Estimated by a model fitted to DFT

Q: What does surrogate HSE06 give for the Nᵢ–C_{Ge} pair in rutile GeO₂ (P4₂/mnm) (remark: shallow levels aren't counted)?
A: The E_CBM - E(2+/+) is 2.31 eV.

Task: estimate the ML-estimated HSE06 result for the Coᵢ–S_{O} pair in monoclinic HfO₂.
Answer: E_b for (S_{O}-Coᵢ)•••••• from S_{O}•••• + Coᵢ•• (> 0 is attractive) -1.38 eV

Task: estimate the ML-predicted HSE06 result for P diffusing interstitially in SrTiO₃ (I4/mcm) (tetragonal, charge state +1).
Answer: migration barrier 1.16 eV

Q: What does ML-HSE06 give for the Ti_{Ga}–Fe_{Ga} pair in beta-Ga₂O₃ (C2/m) (remark: shallow levels aren't counted)?
A: The E_CBM - E(+/0) is 0.9 eV.

Task: estimate the ML-HSE06 result for Sn on Zr's site next to Y on Zr's site in monoclinic ZrO2 (P21/c).
Answer: E_b for (Sn_{Zr}-Y_{Zr})× from Sn_{Zr}× + Y_{Zr}× (> 0 is attractive) 0.29 eV

Task: estimate the ML-estimated HSE06 result for the Mnᵢ–N_{O} pair in cubic Y₂O₃ (Ia-3).
Answer: E_b for (N_{O}-Mnᵢ)••• from N_{O}× + Mnᵢ••• (> 0 is attractive) 1.14 eV

Q: What does estimated HSE06 give for the S_{O}–Hf_{Al} pair in theta-Al₂O₃ (C2/m) (remark: shallow levels aren't counted)?
A: The E(0/−) - E_VBM is 5.51 eV.

Q: What does ML-estimated HSE06 give for the Sr_{B}–Sr_{B} pair in c-BN?
A: The E_b for (Sr_{B}-Sr_{B})′′ from Sr_{B}′ + Sr_{B}′ (> 0 is attractive) is -0.2 eV.

Q: What does ML-predicted HSE06 give for Ag on Si's site next to Ga on Si's site in zinc-blende SiGe (F-43m) (an ordered alloy) (remark: shallow levels aren't counted)?
A: The E_CBM - E(0/−) is 0.88 eV.

Task: estimate the ML-HSE06 result for the Naᵢ–Ge_{In} pair in bixbyite In₂O₃.
Answer: E_b for (Ge_{In}-Naᵢ)•• from Ge_{In}• + Naᵢ• (> 0 is attractive) -0.17 eV

Q: What does ML-estimated HSE06 give for a vacancy of N next to interstitial Be in beta-Si3N4 (P63/m) (remark: shallow levels aren't counted)?
A: The E(−/2−) - E_VBM is 4.83 eV.

Q: What does surrogate r2SCAN give for Nb migration by the vacancy mechanism in CaF2 (Fm-3m) (fluorite-type, on Ca's site, paired with a vacancy of Ca, charge -1)?
A: The migration barrier is 2.58 eV.

Task: estimate the surrogate HSE06 result for Mg on Zn's site next to interstitial N in InGaZnO4 (P2/m) (an ordered alloy).
Answer: E_b for (Mg_{Zn}-Nᵢ)••• from Mg_{Zn}× + Nᵢ••• (> 0 is attractive) 0 eV

Task: estimate the ML-HSE06 result for Pd on Si's site next to interstitial C in diamond cubic Si (Fd-3m).
Answer: E_b for (Pd_{Si}-Cᵢ)′ from Pd_{Si}′ + Cᵢ× (> 0 is attractive) 1.71 eV

Q: What does ML-predicted HSE06 give for Cl on Ge's site next to interstitial O in diamond-cubic Ge (Fd-3m)?
A: The E_b for (Cl_{Ge}-Oᵢ)• from Cl_{Ge}• + Oᵢ× (> 0 is attractive) is 0.81 eV.

Task: estimate the estimated HSE06 result for Al on W's site next to Hf on W's site in 2H-WSe2 (P63/mmc) (remark: shallow levels aren't counted).
Answer: E_CBM - E(3−/4−) 0.01 eV

Q: What does ML-HSE06 give for the Si_{O}–B_{Si} pair in α-quartz SiO₂?
A: The E_b for (B_{Si}-Si_{O})′′′ from B_{Si}′ + Si_{O}′′ (> 0 is attractive) is -0.69 eV.

Task: estimate the ML-estimated HSE06 result for Sc on C's site next to interstitial Mn in 3C-SiC (F-43m).
Answer: E_b for (Sc_{C}-Mnᵢ)•• from Sc_{C}• + Mnᵢ• (> 0 is attractive) 1.64 eV

Q: What does ML-r2SCAN give for the Se–vacancy pair moving on the N sublattice in AlN (charge state +2)?
A: The migration barrier is 4.84 eV.

Task: estimate the surrogate r2SCAN result for Mo diffusing interstitially in ZnS (F-43m) (zinc-blende, charge state +4).
Answer: migration barrier 1.45 eV

Q: What does ML-predicted r2SCAN give for the Ga–vacancy pair moving on the N sublattice in Si₂N₂O (Cmc2₁) (orthorhombic, charge state -1)?
A: The migration barrier is 4.28 eV.

Q: What does estimated HSE06 give for the Zn_{Al}–Se_{O} pair in rhombohedral perovskite LaAlO₃?
A: The E_b for (Se_{O}-Zn_{Al})••• from Se_{O}•••• + Zn_{Al}′ (> 0 is attractive) is 1.49 eV.

Q: What does ML-predicted HSE06 give for the Cr_{C}–B_{C} pair in diamond (C)?
A: The E_b for neutral defects (> 0 is attractive) is 3.54 eV.

Task: estimate the surrogate HSE06 result for the Mg_{Ga}–Ca_{Ga} pair in GaAs.
Answer: E_b for p-type limit, E_F = E_v (> 0 is attractive) 0.06 eV

Q: What does ML-HSE06 give for the Mnᵢ–Laᵢ pair in A-type La₂O₃?
A: The E_b for neutral defects (> 0 is attractive) is 1.36 eV.

Task: estimate the ML-estimated r2SCAN result for vanadium diffusing interstitially in GaSb (charge state +2).
Answer: migration barrier 1.22 eV

Task: estimate the surrogate HSE06 result for the Ta_{W}–P_{S} pair in tungstenite (WS₂) (P6₃/mmc).
Answer: E_b for E_F = E_v + E_g/2 (> 0 is attractive) -0.73 eV

Q: What does ML-predicted HSE06 give for the Mn_{Zn}–Ba_{Zn} pair in ZnO?
A: The E_b for (Ba_{Zn}-Mn_{Zn})× from Ba_{Zn}× + Mn_{Zn}× (> 0 is attractive) is 0.11 eV.

Task: estimate the ML-r2SCAN result for Y migration by the vacancy mechanism in Au (Fm-3m) (fcc, on Au's site, paired with a vacancy of Au).
Answer: migration barrier 1.16 eV

Q: What does surrogate HSE06 give for the Nᵢ–Hf_{B} pair in zincblende BAs (remark: shallow levels aren't counted)?
A: The E_CBM - E(+/0) is 1.68 eV.

Q: What does ML-predicted HSE06 give for the Si_{Zr}–C_{Zr} pair in HfZrO₄ (Pc) (ordered alloy) (remark: shallow levels aren't counted)?
A: The E(2+/+) - E_VBM is 0.84 eV.

Task: estimate the surrogate HSE06 result for the Cuᵢ–Sc_{Ti} pair in anatase TiO₂ (I4₁/amd).
Answer: E_b for (Sc_{Ti}-Cuᵢ)••• from Sc_{Ti}• + Cuᵢ•• (> 0 is attractive) 0.09 eV